Estimated by a model fitted to DFT

tetragonal SnO2(101)/chalcopyrite AgGaTe2(110) interface by estimated r²SCAN+rVV10 => ideal work of separation 0.73 J/m2
cubic Ca(100)/cubic Rb3AuO(110) interface by estimated r²SCAN+rVV10 (remark: this method failed a lab check: work of separation) => ideal work of separation 1.42 J/m2
cubic YH2(110)/hexagonal MoP(10-11) interface by estimated r²SCAN+rVV10 => ideal work of separation 2.32 J/m2
F-43m CdS(110) on P-3m1 CaCd2Sb2(0001) by estimated r²SCAN+rVV10 => ideal work of separation 0.64 J/m2